Estimates from a network trained on simulations for materials that may not exist

According to ML-DFT (r2SCAN), Pt3Sn2P (space group Cmcm) has a permittivity at 633 nm (ε2) of 17.9. At the ML-hybrid DFT (HSE06) level, GaNiKF6 (space group No. 150) shows a magnetisation of 0.197 T. At the ML-r2SCAN shifted to the HSE06 gap level, ZnGd2SrO5 (space group No. 14) shows a refractive index at 589 nm of 2.02. According to ML-DFT (r2SCAN), the (001) surface of Y2Cr4O15 (space group P-1) has a predicted gap at face of 2.21 eV. According to ML-DFT (r2SCAN), Lu3CuSn5 (space group No. 193) has an elastic constant (C44) of 25.0 GPa. According to ML-r2SCAN+rVV10, a neutral missing Fe atom in AlFeAg2Te4 (space group No. 82) (iron-rich environment) has a unrelaxed formation energy of 1.66 eV. According to ML-DFT (r2SCAN), Co18Mg3Ca20B4 (space group No. 63) has an interband ε2 (2 eV) of 13.4. At the ML-DFT (r2SCAN) level, In6ZrMg (space group No. 25) shows a volume of 23.4 Å³/atom. According to ML-DFT (r2SCAN), GaAgCa6 (space group No. 139) has a mean sound speed of 2.73 km/s. According to ML-DFT (r2SCAN), CuLi3S2 (space group No. 72) has a formation energy with spin-orbit coupling of -1.18 eV/atom. At the ML-HSE06+SOC level, the In0.25Ga0.75P0.3125Sb0.6875/HgxCd1−xS (x = 0.6875) heterojunction, coherently strained to (001)-oriented InAs shows a predicted second layer's gap of 0.562 eV. At the ML-DFT (r2SCAN) level, Nb6NiPt (space group Pm-3) shows an interband ε2 (0.75 eV) of 90.